Surrogate-model predictions

We ran ML-estimated r2SCAN+rVV10 on Nb3Te(100) deposited on KHoS2(10-14) (remark: this method failed a lab check: work of separation) and found that its W_sep is 1.25 J m-2.